Estimates, from a fitted model

For each compound: ML-estimated low-frequency dielectric constant; ML-estimated highest phonon frequency [cm⁻¹]; ML-estimated formation enthalpy [eV/atom]; ML-estimated Debye temperature [K]
BiLaBa2O6 = 23.6 669 -2.6 321
Ta2Sb2Pb5S15 = 73 394 -0.60 194
O13Sc2Te5 = 23.6 824 -1.8 312
Nb2O15Sb2Sr5 = 24.8 850 -2.9 456
BiAlMgO4 = 15.5 832 -2.5 429
ZnV3Na3O10 = 8.0 942 -2.3 363
Pd2Co3TbO7 = 12.8 678 -1.7 410
Ba2YbNb0.9Bi0.1Ce0.018O6.036 = 34.6 761 -3.4 391
NiCa2Ge2O7 = 13.1 848 -2.4 369
CdNb4ZrY6O22 = 26.8 842 -3.4 500
Mg2K3SbO6 = 9.7 630 -2.3 475
ZnH3.7Li0.3N2O8 (P21/c) = 5.5 2982 -0.8 349
Cd0.94Zn0.06Sb2 = 25.1 191 -0.04 179
LiSiCoO4 = 7.8 930 -2.4 652
Gd2SiTeS4 = 15.8 514 -1.6 252
Sc2As3H3O9 = 8.1 1778 -2.0 334
BiVO3 = 46.6 639 -2.0 365
NdSi3NO6 = 9.0 1163 -3.1 537
ZnCa2Si2S7 (P-421m, No. 113) = 10.4 584 -1.4 337
Ti3Ta3Pr3CaO19 = 47.4 869 -3.4 455
Nb2MnSr3O9 = 40.5 809 -3.1 456
Ba3Ga2P5.52V0.48H6O18 = 7.4 1984 -2.3 365
GaFe4Se8 = 16.9 304 -0.45 264
CuGd2S4O12 = 7.6 1174 -2.1 332
MoMgCa2O6 = 19.7 803 -2.9 565
Ca3MgNb2O9 = 26.6 819 -3.2 559
Mn2Sc2Eu3O11 = 19.9 699 -3.2 472
Ba2NbIn0.85Er0.15La0.036O6.05 = 33.1 801 -3.0 441
RbSbO3 = 8.6 715 -1.8 340
SrCoO2 = 12.3 619 -2.2 362
Cu2CaSO6 = 8.3 1269 -1.8 394
BiDyO3 = 30.5 611 -2.5 285